These calculated values have been blurred a little, so none is exact

With approximate HSE06 hybrid DFT, we obtain for the Mg–Nb complex (Mg_{Hf}–Nb_{Hf}) in monoclinic hafnium oxide (space group P2_1/c, No. 14) a pair binding energy for neutral pair from neutral constituents (positive = bound) of 2.77 eV.

Calculations on the Ga–N complex (Ga_{Si}–N_{Si}) in silicon-I with approximate HSE06 hybrid DFT yield a pair binding energy for neutral pair from neutral constituents (positive = bound) of 1.23 eV.

Calculations on the N–vacancy complex (N_{O}–Va_{O}) in cubic yttrium oxide (space group Ia-3, No. 206) with approximate HSE06 hybrid DFT yield a pair binding energy for Fermi energy at the conduction band edge (positive = bound) of 0.01 eV.

Calculations on the Ta–H complex (Ta_{Hf}–H_{i}) in HfZrO4 (HZO) (space group Pc, No. 7) (ordered arrangement of the alloy atoms) with approximate HSE06 hybrid DFT (remark: some electrons of Ta_Hf–H_i(-5) may be the host's own; Ta_Hf–H_i(-5) may not be converged; some electrons of Ta_Hf–H_i(-6) may be the host's own; Ta_Hf–H_i(-6) may not be converged; the host may rearrange around Ta_Hf–H_i(-6)) yield a (5−/6−) thermodynamic transition level above the valence band edge of 5.18 eV.

With approximate HSE06 hybrid DFT, we obtain for interstitial H next to interstitial H in θ-Al2O3 (space group C2/m) a pair binding energy for Fermi energy at mid-gap (positive = bound) of -0.4 eV.

With approximate r2SCAN meta-GGA, we obtain for W migration by the interstitial mechanism in GaP (space group F-43m) (zinc-blende, charge 0) (remark: If the spin changes on the way, to 2 unpaired electrons, the barrier in r2SCAN in the smaller cell could be as low as 2.00 eV; If the spin changes on the way, to 4 unpaired electrons, the barrier in r2SCAN could be as low as 1.76 eV; If the spin changes on the way, to 4 unpaired electrons, the barrier in HSE06 could be as low as 1.84 eV) an Em (3D) of 2.32 eV.

Calculations on the Ca–Y complex (Ca_{Zr}–Y_{Zr}) in monoclinic zirconia with approximate HSE06 hybrid DFT (remark: the host may rearrange around Ca_Zr–Y_Zr(0); the host may rearrange around Ca_Zr–Y_Zr(-1)) yield a (0/1−) thermodynamic transition level above the valence band edge of 1.36 eV.

Calculations on Ga on Si's site next to Mg on Si's site in α-quartz SiO2 (space group P3221) with approximate HSE06 hybrid DFT (remark: the host may rearrange around Mg_Si(+1); a lower state of Mg_Si(+1) may be missing) yield a pair binding energy for Fermi energy at the valence band edge (positive = bound) of 0.83 eV.

With approximate HSE06 hybrid DFT, we obtain for the Hf–Sc complex (Hf_{Al}–Sc_{Al}) in 2H-aluminum nitride a pair binding energy for Hf_{Al}^{1-} + Sc_{Al}^{0} -> (Hf_{Al}–Sc_{Al})^{1-} (positive = bound) of 1.14 eV.

With approximate HSE06 hybrid DFT, we obtain for the S–F complex (S_{C}–F_{i}) in 4H-silicon carbide a pair binding energy for S_{C}^{2+} + F_{i}^{1-} -> (S_{C}–F_{i})^{1+} (positive = bound) of 1.64 eV.

Calculations on the C–Mg complex (C_{N}–Mg_{B}) in h-boron nitride (space group P6_3/mmc, No. 194) with approximate HSE06 hybrid DFT (remark: C_N–Mg_B(-1) has rearranged away from the named sites) yield a (0/1−) thermodynamic transition level above the valence band edge of 2.47 eV.

Calculations on In migration by the interstitial mechanism in GaN (space group P63mc) (wurtzite, charge +1) with approximate r2SCAN meta-GGA (remark: In r2SCAN a form with the displaced host atom further from the guest, or the host further rearranged, lies up to 0.2 eV below the lowest compact form) yield a barrier to migration along the (0 0 1) plane of 1.51 eV.